Surrogate-model predictions

| Compound | Space group | Case | Method | Result |
|---|---|---|---|---|
| YOF | R-3m | Sn on interstitial sites, q = +2, rhombohedral | ML-r2SCAN | migration energy 1.86 eV |
| SiC | P63mc | Ca migration by the interstitial mechanism, 4H, charge +2 | ML-predicted HSE06 | hopping barrier for long-range diffusion 2.48 eV |